Estimates for ideal, clean interfaces

crystal; method; remark; work of separation [J/m²]
interface between In (101) and YTaO₄ (1̄11); surrogate r2SCAN+rVV10; this method failed a lab check: a work of adhesion's change between two substrates; 0.46
orthorhombic PtSi (101) with a tetragonal Zr₂Ni (211) overlayer; surrogate r2SCAN+rVV10; -; 4.01
trigonal MgO₂H₂ (0001) with a cubic AlAs (110) overlayer; surrogate r2SCAN+rVV10; -; 0.29
tetragonal Mo₅Ge₃ (101) with a cubic Pt (111) overlayer; surrogate r2SCAN+rVV10; -; 4.39
hexagonal ZnS (101̄0) [4H polytype] with a cubic Mo (100) overlayer; surrogate r2SCAN+rVV10; this method failed a lab check: work of separation; 2.21
trigonal SiO₂ (101̄0) with a tetragonal Ta₅Si₃ (101) overlayer; surrogate r2SCAN+rVV10; this method failed a lab check: work of separation; 3.26
P21/m MoTe2(001) on C2/m BaBiO3(111); surrogate r2SCAN+rVV10; this method failed a lab check: work of separation; 0.5
tetragonal CuGaSe₂ (101) with a tetragonal NbBO₄ (100) overlayer; surrogate r2SCAN+rVV10; -; 0.41
Pnma LaYO3(110) on R3m InSe(0001); surrogate r2SCAN+rVV10; -; 0.28
orthorhombic Hf₃AlN (021) with a rhombohedral LiPb (112̄0) overlayer; surrogate r2SCAN+rVV10; -; 1.87
cubic RbBr (100) with a hexagonal TaSi₂ (101̄0) overlayer; surrogate r2SCAN+rVV10; this method failed a lab check: work of separation; 0.7
P21/c As2S3(010) on Fm-3m RbI(110); surrogate r2SCAN+rVV10; -; 0.23
Cmcm ScGe(010) on Im-3m W(110); surrogate r2SCAN+rVV10; -; 3.21
orthorhombic ZnAs (100) with a tetragonal Hf₃Te₂ (001) overlayer; surrogate r2SCAN+rVV10; this method failed a lab check: work of separation; 0.38
tetragonal Cu₂ZnSiTe₄ (001) with a tetragonal TiAlN₂ (110) [rock salt (100)] overlayer; surrogate r2SCAN+rVV10; this method failed a lab check: work of separation; 1.04
orthorhombic ScGe (010) with a cubic HoS (100) overlayer; surrogate r2SCAN+rVV10; -; 1.85
Fm-3m Cu(100) on R-3 Mo3Te4(01-12); surrogate r2SCAN+rVV10; -; 1.13
orthorhombic CuSbS₂ (001) with a tetragonal WSi₂ (110) overlayer; surrogate r2SCAN+rVV10; this method failed a lab check: work of separation; 1.37
interface between Cu (111) and CaMoO₄ (001); surrogate r2SCAN+rVV10; this method failed a lab check: a work of adhesion's change between two substrates; 0.6
cubic Rb₂PbCl₆ (100) with a rhombohedral RhF₃ (011̄2) overlayer; surrogate r2SCAN+rVV10; -; 0.72
tetragonal TiAl₃ (001) with a cubic Fe₄N (111) overlayer; surrogate r2SCAN+rVV10; -; 4.07
cubic Mo₃Si (100) with a cubic ThGe (100) overlayer; surrogate r2SCAN+rVV10; -; 2.82
P63mc ZnS(10-10) [4H polytype] on Pnma ThS2(001); surrogate r2SCAN+rVV10; -; 0.7
orthorhombic TaB (001) with a tetragonal NbP (103) overlayer; surrogate r2SCAN+rVV10; -; 3.5